| formula | space group | method | formation energy from the elements [eV/atom] |
|---|---|---|---|
| Rb4H2BrCl | I213 | ML-r2SCAN+rVV10 | -1.2 |
| HfGa2Sb | Cmcm | ML-PBEsol | -0.3 |